crystal, space group, method, CBM effective mass [m₀]
HfTiO4, Pbcn, ML-r2SCAN, 3.4
orthorhombic Sr3PtTe4, Pmma, ML-r2SCAN, 0.42
orthorhombic Cs3La6Bi2SbP8, Cmm2, ML-r²SCAN+rVV10, 0.39
tetragonal LiMg2AlTe4, I-4, ML-r2SCAN, 0.42
cubic Rb2PbCdF6, Fm-3m, ML-r2SCAN, 0.69
monoclinic Ba3In2B4Te3O18, P2/c, ML-r2SCAN, 1.88
CrV6Mo3O24, R3, ML-r²SCAN+U, 4.3
triclinic C17H15NO4S, P-1, ML-r²SCAN+rVV10, 8.5